Learned estimates of DFT results for possibly hypothetical materials (not calculations).

Calculations on cobalt on the magnesium site in Zn$_{2}$CdMgSe$_{4}$ (I$\bar{4}$2m) with ML-HSE06 (remark: further charges may be stable) yield a donor level (0/+) below E$_{c}$ of 2.35 eV.

With ML-r2SCAN with HSE06 band edges, we obtain for germanium on the arsenic site in Zr$_{4}$Si$_{4}$TeAs$_{2}$O$_{12}$ (Pcca) (remark: further charges may be stable) a donor level (0/+) below E$_{c}$ of 1.88 eV.

Calculations on Y on Sr's site in BaSr2MgSi2O8 (P-3m1) with ML-HSE06 (remark: further charges may be stable) yield a donor level (0/+) below E$_{c}$ of 0.79 eV.

With ML-r2SCAN with HSE06 band edges, we obtain for chlorine on the oxygen site in Y$_{2}$Ba$_{2}$O$_{5}$ (C2/m) (remark: further charges may be stable) a donor level (0/+) below E$_{c}$ of 0.04 eV.

With ML-r2SCAN with HSE06 band edges, we obtain for an arsenic-on-gallium antisite defect in Al$_{3}$GaAs$_{4}$ (P$\bar{4}$3m) (remark: further charges may be stable) a donor level (0/+) below E$_{c}$ of 0.87 eV.

With ML-DD-RSH-CAM, we obtain for Cu on Zn's site in Zn3BeO4 (Pmn21) (remark: further charges may be stable) a donor level (0/+) below E$_{c}$ of 3.46 eV.

Calculations on aluminum on the cadmium site in Cd$_{2}$CaAs$_{2}$ (P$\bar{3}$m1) with ML-DD-RSH-CAM (remark: further charges may be stable) yield a donor level (0/+) below E$_{c}$ of 0.00 eV.

Calculations on calcium on the yttrium site in yttrium oxide (P$\bar{3}$m1) with ML-r2SCAN with HSE06 band edges (remark: further charges may be stable) yield a donor level (0/+) below E$_{c}$ of 5.35 eV.

With ML-HSE06, we obtain for interstitial H in CuNbO3 (C2/m) (remark: further charges may be stable) a donor level (0/+) below E$_{c}$ of 0.59 eV.

Calculations on Au on O's site in Li4UO5 (I4/m) with ML-HSE06 (remark: further charges may be stable) yield a donor level (0/+) below E$_{c}$ of 1.79 eV.

Calculations on rhodium on the barium site in Sn$_{3}$Ba$_{4}$O$_{10}$ (I4/mmm) with ML-HSE06 (remark: further charges may be stable) yield a donor level (0/+) below E$_{c}$ of 1.48 eV.

Calculations on an indium-on-zinc antisite defect in In$_{2}$ZnSiAs$_{4}$ (I$\bar{4}$2m) with ML-r2SCAN with HSE06 band edges (remark: further charges may be stable) yield a donor level (0/+) below E$_{c}$ of 0.01 eV.

With ML-DD-RSH-CAM, we obtain for hydrogen at an interstitial site in Hg$_{2}$MgSe$_{3}$ (Imm2) (remark: further charges may be stable) a donor level (0/+) below E$_{c}$ of 0.03 eV.

Calculations on fluorine on the oxygen site in Zn$_{7}$MgO$_{8}$ (Cm) with ML-HSE06 (remark: further charges may be stable) yield a donor level (0/+) below E$_{c}$ of 0.03 eV.

With ML-r2SCAN+rVV10 with HSE06 band edges, we obtain for germanium on the zinc site in Zn$_{4}$TeSe$_{3}$ (R3m) (remark: further charges may be stable) a donor level (0/+) below E$_{c}$ of 0.74 eV.

With ML-r2SCAN+rVV10 with HSE06 band edges, we obtain for strontium on the silver site in AgCu$_{3}$P$_{8}$ (Pc) (remark: further charges may be stable) a donor level (0/+) below E$_{c}$ of 0.03 eV.

Calculations on interstitial oxygen in BeFe$_{2}$O$_{3}$ (Imm2) with ML-HSE06 (remark: further charges may be stable) yield a donor level (0/+) below E$_{c}$ of 2.43 eV.

Calculations on Sb on Se's site in GaSe (R3m) with ML-r2SCAN+rVV10 with HSE06 band edges (remark: further charges may be stable) yield a donor level (0/+) below E$_{c}$ of 1.95 eV.

Calculations on yttrium on the scandium site in AlScN$_{2}$ (Pmma) with ML-r2SCAN with HSE06 band edges (remark: further charges may be stable) yield a donor level (0/+) below E$_{c}$ of 2.95 eV.

Calculations on hydrogen at an interstitial site in MoWSe$_{4}$ (P$\bar{6}$m2) with ML-DD-RSH-CAM (remark: further charges may be stable) yield a donor level (0/+) below E$_{c}$ of 0.32 eV.

With ML-DD-RSH-CAM, we obtain for zirconium on the indium site in In$_{2}$Cu$_{2}$Te$_{3}$S (C2) (remark: further charges may be stable) a donor level (0/+) below E$_{c}$ of 0.17 eV.

With ML-HSE06, we obtain for a copper-on-nickel antisite defect in mückeite (BiNiCuS$_{3}$) (remark: further charges may be stable) a donor level (0/+) below E$_{c}$ of 0.80 eV.

Calculations on Sb on H's site in K3Li3Te2H2S2O16 (P-1) with ML-DD-RSH-CAM (remark: further charges may be stable) yield a donor level (0/+) below E$_{c}$ of 3.65 eV.

Calculations on an indium-on-rhodium antisite defect in RhInO$_{3}$ (Pnma) with ML-r2SCAN with HSE06 band edges (remark: further charges may be stable) yield a donor level (0/+) below E$_{c}$ of 1.85 eV.

Calculations on selenium on the antimony site in aluminum antimonide with ML-HSE06 (remark: further charges may be stable) yield a donor level (0/+) below E$_{c}$ of 0.10 eV.

With ML-HSE06, we obtain for sulfur on the fluorine site in lithium hexafluoroantimonate (R$\bar{3}$) (remark: further charges may be stable) a donor level (0/+) below E$_{c}$ of 4.15 eV.

With ML-HSE06, we obtain for Fe on Li's site in Li6NBr3 (Ibca) (remark: further charges may be stable) a donor level (0/+) below E$_{c}$ of 1.16 eV.

With ML-r2SCAN+rVV10 with HSE06 band edges, we obtain for selenium on the phosphorus site in Ca$_{2}$SrP$_{2}$ (P$\bar{3}$m1) (remark: further charges may be stable) a donor level (0/+) below E$_{c}$ of 0.05 eV.

Calculations on a strontium-on-calcium antisite defect in Sn$_{2}$CaSrO$_{6}$ (Pmc2$_{1}$) with ML-DD-RSH-CAM (remark: further charges may be stable) yield a donor level (0/+) below E$_{c}$ of 3.54 eV.

Calculations on hydrogen on the oxygen site in palladium selenate (C2/c) with ML-HSE06 (remark: further charges may be stable) yield a donor level (0/+) below E$_{c}$ of 2.84 eV.

Calculations on erbium on the cadmium site in Cd$_{4}$Te$_{3}$Se (P$\bar{4}$3m) with ML-HSE06 (remark: further charges may be stable; 4f levels left out) yield a donor level (0/+) below E$_{c}$ of 0.00 eV.

With ML-r2SCAN with HSE06 band edges, we obtain for niobium on the tin site in SnBa$_{2}$ (Pnma) (remark: further charges may be stable) a donor level (0/+) below E$_{c}$ of 0.17 eV.